Surrogate-model predictions

Calculations on the In–Li complex (In_{C}–Li_{i}) in 4H-SiC with ML-hybrid DFT (HSE06) yield a pairing energy (In_{C} (q = 0) + Li_{i} (q = +1) ⇌ (In_{C}-Li_{i}) (q = +1), energy cost of separating the pair) of 0.73 eV.

Calculations on the Nb–C complex (Nb_{Hf}–C_{i}) in baddeleyite-type HfO2 with ML-estimated hybrid DFT (HSE06) yield a pairing energy (Nb_{Hf} (q = +1) + C_{i} (q = -2) ⇌ (Nb_{Hf}-C_{i}) (q = -1), energy cost of separating the pair) of 1.5 eV.

With estimated hybrid DFT (HSE06), we obtain for the Ca–Re complex (Ca_{Ga}–Re_{Ga}) in hexagonal GaN a pairing energy (neutral defects, energy cost of separating the pair) of 2.79 eV.

With ML-estimated hybrid DFT (HSE06), we obtain for the Be–Fe complex (Be_{Al}–Fe_{i}) in theta-Al2O3 a pairing energy (Be_{Al} (q = -1) + Fe_{i} (q = 0) ⇌ (Be_{Al}-Fe_{i}) (q = -1), energy cost of separating the pair) of 0.41 eV.

With ML-hybrid DFT (HSE06), we obtain for Sr on Zr's site next to interstitial Na in monoclinic ZrO2 in P21/c a pairing energy (neutral defects, energy cost of separating the pair) of 4.05 eV.